Approximate values from a learned model for possibly hypothetical materials (not first-principles results):

We ran ML-r2SCAN shifted to the HSE06 gap on GeO6Ta2 (C2, monoclinic) and found that its direct absorption edge (α = 1 μm⁻¹) is 3.58 eV.
When the francium titanium cobalt oxide FrTiCo4O10 (Cc, monoclinic) is calculated with ML-r2SCAN+U shifted to the HSE06 gap, the direct absorption edge (α = 1 μm⁻¹) is 2.09 eV.